ML estimates for known or invented materials

compound  space group  case  theory  remark  result
GaFe6Si4Ni2O20  P21/c, monoclinic  -  ML-r2SCAN+U  -  K_0 163 GPa
glassy In0.83Si0.17O0.63N0.63  -  -  ML-r2SCAN with HSE06's shift  a learned potential made the glass; this method failed a lab check  estimated Tauc optical gap 1.93 eV
ZrC/AlGaN2(000-1) Schottky contact  -  -  ML-r2SCAN  -  energy per unit interface area -0.12 J m-2
SiAs4Se8  F-43m  neutral Se vacancy, Se-rich  ML-r2SCAN+rVV10  -  formation enthalpy 1.19 eV